Surrogate-model predictions

Compound	Functional	Remark	Interfacial work of separation [J m⁻²]
cubic LaPt2(100)/cubic PbTiO3(100) interface	surrogate r2SCAN+rVV10	this method failed a lab check: work of separation	2.04
orthorhombic CsPbBr3(010)/orthorhombic LaAsTe(001) interface	surrogate r2SCAN+rVV10	-	0.96
hexagonal Mo2GaC(10-10)/cubic Ir(100) interface	surrogate r2SCAN+rVV10	-	3.61
CrB-type NiB(110)/L21 Co2FeAl(110) interface	surrogate r2SCAN+rVV10	-	3.9
P-62m TaN(10-11) on I4/mmm Ca4Sb2O(001)	surrogate r2SCAN+rVV10	this method failed a lab check: work of separation	1.4
AlB2-type YSi2(10-10)/tetragonal ZnGa2Te4(100) interface	surrogate r2SCAN+rVV10	this method failed a lab check: work of separation	0.4
tetragonal Sn(101)/tetragonal MnPd(001) interface	surrogate r2SCAN+rVV10	-	2.71
hexagonal Ru2B3(10-12)/tetragonal CuAu(101) interface	surrogate r2SCAN+rVV10	-	3.28